Neural-network predictions for possibly hypothetical materials (not calculations):

Formula	Space group	Case	Method	Remark	Result
Y7Ni8AlF40	P2	-	ML-r2SCAN+U+rVV10	-	mh 30.2 m_e
Hf (10-10)/1L antimonene junction	-	-	ML-r2SCAN+rVV10 with HSE06 band edges	this method failed a lab check	n-type Schottky barrier height 1.21 eV
NaSrCoF6	P-31c	-	ML-PBEsol+U	-	clamped-ion dielectric permittivity ε(∞) 2.30
Sc4PS3	Cmmm	(201) facet	ML-r²SCAN	-	work function φ 2.90 eV
Ni4Sb3Te2	P6_3/mmc	-	ML-r²SCAN	-	shear elastic modulus 22.1 GPa
Ag (100)/1L Bi2Te3 junction	-	-	ML-r2SCAN+rVV10 with HSE06 band edges	this method failed a lab check	n-type Schottky barrier height -0.81 eV
amorphous P42Ni41Al17 oxide	-	-	ML-r2SCAN+rVV10	a learned potential made the glass	ΔE_form -2.41 eV per atom
GaPt2Te	P4/mmm	(001) facet	ML-r2SCAN+rVV10	-	work function φ 4.49 eV
cubic magnesium dioxide	-	Cl(O)	ML-r2SCAN with HSE06 band edges	further charges may be stable	ε(0/-) − Ev 3.26 eV
amorphous SiO2/HfO2 stack with an oxide layer whose cations are 75% titanium and 25% calcium	-	-	ML-r²SCAN	a learned potential made the glass; this method failed a lab check; the HfO2 is largely crystalline	Vth shift -0.266 V
SrMn2OTe2	Pmmn	-	ML-r2SCAN+rVV10	-	estimated E_gap 1.57 eV
CsCu3Te2	C2/m	-	ML-r²SCAN	-	static dielectric constant κ 12.9